Estimates, from a fitted model

The ML-estimated formation enthalpy of Rh2VGa (room temperature) is -0.41 eV atom⁻¹.

The ML-estimated band gap E_g of AsKS₅Si is 2.78 eV.